# ML estimates (not simulated directly)

With ML-r2SCAN+rVV10, we obtain for Ti(0001) on PtCoO2(01−12) (delafossite structure) (remark: this method failed a lab check) an ideal work of separation of 5.10 J/m2.